{"compound": "Sn13In5Te6S76 glass", "method": "ML-r2SCAN+rVV10", "remark": "a learned potential made the glass", "ΔE_form [eV per atom]": -0.12}
{"compound": "amorphous Ge29Sb18Se49Te4", "method": "ML-r2SCAN+rVV10", "remark": "a learned potential made the glass", "ΔE_form [eV per atom]": -0.13}
{"compound": "C85H15 glass (at.%, 2.298 g/cm3)", "method": "ML-r2SCAN+rVV10", "remark": "a learned potential made the glass", "ΔE_form [eV per atom]": 0.45}
{"compound": "amorphous Ti74Ta26 oxide", "method": "ML-r2SCAN+rVV10", "remark": "a learned potential made the glass", "ΔE_form [eV per atom]": -3.22}